A fitted model's guesses for real and hypothetical materials (not simulated directly).

[ML-r²SCAN] Ba5Sn2P6 [Pbam], (110) surface: surface energy = 0.57 J/m²
[ML-r2SCAN+rVV10] trigonal Mn6Be42Cu16Pd7Au [P-31m], (0001) surface plane: surface energy = 2.02 J/m²